According to ML-DFT (r2SCAN), a (210)-oriented surface of Pt2AgBe2 (space group P4/mbm) has a workfunction of 4.85 eV. According to ML-DFT (r2SCAN), the (001) surface of lanthanum manganese silicide LaMnSi$_{2}$ (space group P2$_{1}$/m) has a workfunction of 3.82 eV. At the ML-DFT (r2SCAN) level, the (001) surface of VPtGe (space group Pnma) shows a workfunction of 4.47 eV. According to ML-DFT (r2SCAN), the (010) surface of titanium tantalum carbide Ti$_{3}$TaC$_{4}$ (space group Cmmm) has a workfunction of 4.03 eV.